Approximate values: calculated results with some random noise added.

Note that the approximate r2SCAN free energy of segregation to grain boundaries for Zr in Pt at 850 K is about -0.3 eV.
The approximate r2SCAN result for the free energy of segregation to grain boundaries of the Tl impurity in Mo at T = 400 K is about -1.2 eV.
At the approximate r2SCAN level, the free energy of segregation to grain boundaries for the Y impurity in Au at T = 900 K is -0.29 eV.
Here the free energy of segregation to grain boundaries for the I impurity in Cu at T = 800 K is given by approximate r2SCAN as about -1.3 eV.
For the Be impurity in Au at T = 800 K, the free energy of segregation to grain boundaries expected from approximate r2SCAN is about -0.81 eV.
Density functional theory with approximate r2SCAN puts the free energy of segregation to grain boundaries for the Li impurity in Mo at T = 600 K at about -0.53 eV.
For the free energy of segregation to grain boundaries for the F impurity in Ti at T = 900 K, the approximate r2SCAN value is about -0.29 eV.
For the free energy of segregation to grain boundaries of the N impurity in Au at T = 650 K, approximate r2SCAN yields -0.5 eV.
For the free energy of segregation to grain boundaries for the Si impurity in Pt at T = 450 K, the approximate r2SCAN value is -1.39 eV.
For the As impurity in Al at T = 400 K, approximate r2SCAN gives the free energy of segregation to grain boundaries as about -0.66 eV.
Applied to Mg-doped hcp-Co at 800 K, approximate r2SCAN gives the free energy of segregation to grain boundaries as -0.41 eV.
Result for the Rh impurity in Al at T = 900 K, approximate r2SCAN level, free energy of segregation to grain boundaries: about -0.3 eV.
